compound; functional; remark; result
Na2S(110)/MgO(100) interface; ML-r²SCAN+rVV10 with HSE06 band edges; -; E_v(Na2S) - E_v(MgO) 0.9 eV
largely disordered BeW–amorphous HfO2 interface, interfacial oxygen 2 nm⁻²; ML-r2SCAN meta-GGA; "a learned potential made the glass; this method failed a lab check"; effective work function 4.0 eV